- CsLaSe2(10-14) surface (R-3m): ML-r²SCAN surface energy 0.31 J/m²
- a-Ta32.1Ba5.7O14.9N47.3: ML-r2SCAN+rVV10 (remark: a learned potential made the glass) modulus of elasticity 121 GPa
- MgSc5Tl6Ga4Co (I4/mcm): ML-r²SCAN predicted VBM–CBM gap 0.00 eV
- Mg2CdSeS2(100) surface (Cmc21), from the bulk band edges: ML-r2SCAN+rVV10 ionization energy 6.69 eV
- AgCdAlTe3 (C222): ML-r2SCAN+rVV10 isotopically pure average lattice thermal conductivity at 300 K (r2SCAN, BTE) 1.48 W/mK
- Si channel with an amorphous Ga0.7Hf0.3O1.65 dielectric: ML-r2SCAN with hybrid band edges (remark: a learned potential made the glass; this method failed a lab check) conduction band offset (Ga0.7Hf0.3O1.65 relative to Si) 0.15 eV
- MgTl3CuNiF9 (C2/m): ML-r2SCAN+U effective mass of electrons 12.6 m0
- Pnnm Pd2B(110) on Fddd TiSi2(111): ML-r2SCAN+rVV10 (remark: this method failed a lab check) W_sep 2.68 J/m²
- CdZnMnTe3 (Imm2): ML-r²SCAN high-frequency dielectric constant ε_∞ (r2SCAN) 7.27
- TiAl (101) on a fluorite-structured CeO2 (110) substrate: ML-r2SCAN+rVV10 with HSE06 band edges n-type Schottky barrier 0.54 eV
- Ta10Zn5In4Hg6Au15 (Pm): ML-HSE06 predicted VBM–CBM gap 0.00 eV
- a-Zr26.7Hf7.5O60.5N5.3: ML-r2SCAN with HSE06's shift (remark: a learned potential made the glass; this method failed a lab check) predicted Tauc-plot optical bandgap 4.13 eV
- a-Fe-N-Zr (17 at.% N and 8 at.% Zr, balance Fe): ML-r²SCAN (remark: a learned potential made the glass; the modulus is about 15% above a fully relaxed glass's) modulus of elasticity 144 GPa
- amorphous Ga47Sb39Se14: an ML model of a learned potential mass density 5.23 g/cm^3
- LuScCo8B2 (P6/mmm): ML-r²SCAN shear modulus 73 GPa
- SrFeRhAs2 (I-4m2): ML-r²SCAN plasma energy ħω_p 2.09 eV
- BaYGeAuSeS4 (Pnma): ML-r2SCAN+rVV10 and PBEsol+U high-frequency relative permittivity 7.00
- YScSe3 (Pnma), temperature: 300: ML-r²SCAN isotopically pure average lattice thermal conductivity at 300 K (r2SCAN, BTE) 1.43 W/mK
- CuZnInSe3 (I-42d): ML-r2SCAN+rVV10 shear modulus 24.7 GPa
- Ir2Si contact on GaN (000-1): ML-r2SCAN with HSE06 band edges (remark: this method failed a lab check) n-type Schottky barrier 0.61 eV
- a-Se-Te-Si (24 at.% Te and 16 at.% Si, balance Se): an ML model of a learned potential mass density 4.10 g/cm^3
- Zn6Ni8Sn2SbPd3Rh4 (Cmm2): ML-r²SCAN predicted VBM–CBM gap 0.00 eV
- YSc2Ga (P21/m): ML-r²SCAN plasma energy ħω_p 1.76 eV
- Cd4Se3S (Pmn21), F on Se's site, in the growth that favours it most: ML-r2SCAN+rVV10 with HSE06 band edges (remark: further charges may be stable) formation energy with the Fermi level at midgap 0.67 eV